Q: What does ML-r²SCAN+rVV10 give for Li4Mg3Sc6Se12S2 (R3m)?
A: The predicted band gap is 1.42 eV.

Task: estimate the ML-r²SCAN+rVV10 result for NaOH·H2O (C2/m).
Answer: bulk modulus K 31.9 GPa

Task: estimate the ML-r²SCAN with HSE06 band edges result for the point defect N_S in Zn2OS (I-42d) (remark: further charges may be stable).
Answer: charge-state transition level (0/-) referenced to the VBM 0.91 eV

Q: What does ML-r²SCAN+rVV10 give for ML phosphorene on a Co(0001) electrode?
A: The unrelaxed work of separation W_sep is 3.27 J m⁻².

Task: estimate the ML-r2SCAN meta-GGA result for Li2CoZnH6 (Fm-3m).
Answer: predicted band gap 0.00 eV

Task: estimate the ML-r²SCAN with HSE06 band edges result for PtBi2 on AlN(0001) (remark: this method failed a lab check).
Answer: n-type barrier height 2.53 eV

Task: estimate the ML-r2SCAN meta-GGA result for amorphous silicon potassium niobium oxide (Si0.37K0.34Nb0.29O1.635) (remark: a learned potential made the glass).
Answer: total dielectric constant (electronic + ionic) 8.6

Task: estimate the ML-r²SCAN+rVV10 with HSE06 band edges result for a Mg(0001)/YVO4(110) stack.
Answer: n-type barrier height 0.24 eV

Q: What does ML-r²SCAN+rVV10 give for amorphous tantalum titanium silicon oxide (Ta0.7Ti0.18Si0.12O2.35) (remark: a learned potential made the glass)?
A: The tensile modulus is 91 GPa.

Q: What does ML-r²SCAN+rVV10 with HSE06 band edges give for cubic ScNi2(100) on top of trigonal CaMg2Bi2(0001) (remark: this method failed a lab check)?
A: The n-type barrier height is 0.49 eV.

Q: What does ML-r2SCAN meta-GGA give for NaTl2Sr(BO3)3 (R3)?
A: The bulk modulus K is 99 GPa.

Task: estimate the ML-r²SCAN+rVV10 result for CoAsS (P213) (at a temperature of 300 K).
Answer: k_L (no isotope scattering) 33 W m⁻¹ K⁻¹